* triclinic C₃₀H₁₆ZnN₆Ni₂ [P-1]: ML-r²SCAN+rVV10 shifted to the HSE06 gap refractive index extrapolated to infinite wavelength 1.95
* monoclinic Sr₂Y₆Ge₁₃N₁₈O₁₀ [C2]: ML-r²SCAN shifted to the HSE06 gap refractive index extrapolated to infinite wavelength 2.07
* monoclinic K₃HgBiHF₁₀ [Pc]: ML-r²SCAN shifted to the HSE06 gap refractive index extrapolated to infinite wavelength 1.549
* tetragonal ordered Mg₀.₅Hg₀.₅SnAs₂ [I-4]: ML-r²SCAN shifted to the HSE06 gap refractive index extrapolated to infinite wavelength 3.68
* trigonal Zr₃Mo₄Se₁₄ [P312]: ML-r²SCAN+rVV10 shifted to the HSE06 gap refractive index extrapolated to infinite wavelength 3.47
* monoclinic La₆Ta₄Mn₃V₂O₃₂ [P2₁/c]: ML-r²SCAN+U shifted to the HSE06 gap refractive index extrapolated to infinite wavelength 2.20
* triclinic Dy₄Zr₃O₁₂ [P-1]: ML-r²SCAN shifted to the HSE06 gap refractive index extrapolated to infinite wavelength 1.99
* triclinic C₉H₁₃In [P-1]: ML-r²SCAN+rVV10 shifted to the HSE06 gap refractive index extrapolated to infinite wavelength 1.78